Predictions of a model fitted to DFT for real and hypothetical materials (not first-principles results)

PbFe2V2O8F2 (space group C2/m)
functional: ML-r²SCAN+U
heat of formation: -2.2 eV/atom

Sr4Ta4O13(O2) (space group Cm)
functional: ML-r²SCAN+rVV10
heat of formation: -3.2 eV/atom

ErV7O19 (space group P1)
functional: ML-HSE06
heat of formation: -2.5 eV/atom

YTi3Ni5Te5 (space group P1)
functional: ML-r2SCAN
heat of formation: -0.7 eV/atom

Y5Al2Cu2BiSb3 (space group C2/m)
functional: ML-r2SCAN
heat of formation: -0.9 eV/atom

ordered CaSe0.2S0.8 (space group R-3m)
functional: ML-r²SCAN+rVV10
heat of formation: -2.5 eV/atom

Hf7Fe (space group Fm-3m)
functional: ML-r2SCAN
heat of formation: 0.1 eV/atom

Hf5Ru6Ga2 (space group I4/mmm)
functional: ML-r2SCAN
heat of formation: -0.8 eV/atom

Ge(TeH5PO3N2)3(HPO3)(NH2)2 (space group P1)
functional: ML-HSE06+D3
heat of formation: -1.0 eV/atom

HfGaGe2 (space group P4/nmm)
functional: ML-PBEsol
heat of formation: -0.4 eV/atom

Ca2HfSi4Ge3 (space group Cmmm)
functional: ML-PBEsol
heat of formation: -0.4 eV/atom

NFe3Ir2 (space group P6/mmm)
functional: ML-r2SCAN
heat of formation: -0.1 eV/atom

Li5LuFeSnF15 (space group P2_1)
functional: ML-r2SCAN
heat of formation: -3.2 eV/atom

YTi12In5Ga4 (space group Cmmm)
functional: ML-r2SCAN
heat of formation: -0.4 eV/atom

MnAl12Cu3 (space group C2/m)
functional: ML-r2SCAN
heat of formation: -0.1 eV/atom

Mg2VSn2Pt3 (space group C2/m)
functional: ML-r2SCAN
heat of formation: -0.6 eV/atom